Rough figures, taken from calculations and perturbed at random

gallium mononitride (GaN), (Fe(Ga)–Li(Ga)) defect complex / approximate DFT-HSE06 / binding energy ((Fe(Ga)-Li(Ga))′′ from Fe(Ga)^× + Li(Ga)′′, positive if bound): 0.54 eV
alpha-Al2O3 (space group R-3c), Hf on Al's site next to Hf on Al's site / approximate DFT-HSE06 (remark: some electrons of Hf_Al–Hf_Al(-3) may be the host's own; some electrons of Hf_Al(-2) may be the host's own) / binding energy ((Hf(Al)-Hf(Al))′′′ from Hf(Al)′′ + Hf(Al)′, positive if bound): 1.69 eV
elemental silicon (Si), (C(Si)–C(i)) defect complex / approximate DFT-HSE06 / binding energy (neutral pair from neutral constituents, positive if bound): 1.4 eV
4H-carborundum, (F(C)–P(C)) defect complex / approximate DFT-HSE06 (remark: F_C–P_C(+4) may not be converged) / binding energy ((F(C)-P(C))^•••• from F(C)^••• + P(C)^•, positive if bound): -1.64 eV
C (space group Fd-3m), O on C's site next to Sn on C's site / approximate DFT-HSE06 / binding energy ((O(C)-Sn(C))′ from O(C)′ + Sn(C)^×, positive if bound): 4.3 eV
rhombohedral LaAlO3 (space group R-3c), Sr on La's site next to Sr on La's site / approximate DFT-HSE06 / binding energy (neutral pair from neutral constituents, positive if bound): 0.56 eV
argutite (germanium(IV) oxide), (As(Ge)–As(Ge)) defect complex / approximate DFT-HSE06 / binding energy ((As(Ge)-As(Ge))^× from As(Ge)′ + As(Ge)^•, positive if bound): 0.89 eV
indium gallium zinc oxide (InGaZnO4) (space group P2/m), (Ga(Zn)–Ga(Zn)) defect complex, chemically ordered alloy / approximate DFT-HSE06 / binding energy ((Ga(Zn)-Ga(Zn))^•• from Ga(Zn)^• + Ga(Zn)^•, positive if bound): -0.43 eV
2H-MoS2 (space group P63/mmc), C on S's site next to F on S's site / approximate DFT-HSE06 / binding energy ((C(S)-F(S))′ from C(S)′ + F(S)^×, positive if bound): 1.24 eV
wurtzite AlN (space group P63mc), Ca on Al's site next to Sc on Al's site / approximate DFT-HSE06 / binding energy ((Ca(Al)-Sc(Al))^• from Ca(Al)^• + Sc(Al)^×, positive if bound): 0.13 eV
hexagonal lanthanum sesquioxide (space group P-3m1), (H(i)–O(i)) defect complex / approximate DFT-HSE06 / binding energy ((H(i)-O(i))^• from H(i)^• + O(i)^×, positive if bound): -0.15 eV
indium monophosphide (InP), (Si(In)–v(In)) defect complex / approximate DFT-HSE06 (remark: Si_In–v_In can rearrange into a lower defect; v_In can rearrange into a lower defect) / binding energy ((Si(In)-v(In))^× from Si(In)^• + v(In)′, positive if bound): 0.36 eV